These calculated values have been blurred a little, so none is exact

| crystal | space group | system | functional | remark | result |
|---|---|---|---|---|---|
| CaF2 | Fm-3m | 1NN complex of a vacancy on the Ca sublattice with a vacancy on the F sublattice | approximate HSE06 | the host may rearrange around v_Ca(0) | binding energy of the neutral pair 7.09 eV |
| α-Al2O3 | - | complex of Ga at an Al site and a vacancy on the Al site | approximate HSE06 | Ga_Al–v_Al can rearrange into a lower defect; v_Al can rearrange into a lower defect | binding energy (positive if they attract) (Ga_Al(0) + v_Al(-2) → Ga_Al–v_Al(-2)) 0.33 eV |
| beta-Ga2O3 | C2/m | 1NN complex of one Zn atom in place of a host Ga atom with substitutional C on the O site | approximate HSE06 | - | binding energy (Fermi level at mid-gap) 1.81 eV |
| wurtzite GaN | - | complex of calcium substituting for gallium and a missing nitrogen atom | approximate HSE06 | - | energy gain upon Ca_Ga(0) + v_N(+2) → Ca_Ga–v_N(+2) 2.64 eV |
| zinc-blende ZnSe | F-43m | N-on-Se substitution and N at a site normally held by Se on neighbouring sites | approximate HSE06 | - | binding energy when E_F lies at mid-gap -0.29 eV |
| hafnon, HfSiO4 | - | nearest-neighbor pair of a missing oxygen atom and nitrogen at an oxygen site | approximate HSE06 | - | binding energy of the +1 complex 0.83 eV |
| rutile TiO2 | P42/mnm | complex of interstitial H and an interstitial H atom at nearest-neighbour separation | approximate HSE06 | sensitive to the host's soft mode | binding energy for E_F pinned at mid-gap -0.08 eV |
| zinc-blende InP | - | indium vacancy beside magnesium substituting for indium | approximate HSE06 | Mg_In–v_In can rearrange into a lower defect; v_In can rearrange into a lower defect | fixed-charge binding energy (q = -3) -0.73 eV |
| wurtzite AlN | P63mc | Ge on Al's site next to Mg on Al's site | approximate HSE06 | - | binding energy of the neutral pair 5.41 eV |
| zinc-blende CdTe | F-43m | single Cd vacancy paired with a vacancy on the Cd sublattice at nearest-neighbour distance | approximate HSE06 | v_Cd–v_Cd(0) can rearrange into a lower defect; the host may rearrange around v_Cd–v_Cd(0); v_Cd–v_Cd can rearrange into a lower defect | binding energy with pair and constituents neutral 1.62 eV |
| baddeleyite (ZrO2) | - | one F atom in an interstitial position adjacent to substitutional Hf on the Zr site | approximate HSE06 | Hf_Zr–F_i can rearrange into a lower defect; F_i can rearrange into a lower defect | binding energy for E_F pinned at mid-gap -0.46 eV |
| B1 MgO | - | complex of a Sc_Mg substitution and Ti replacing a Mg atom | approximate HSE06 | - | binding energy in the neutral charge state 0.1 eV |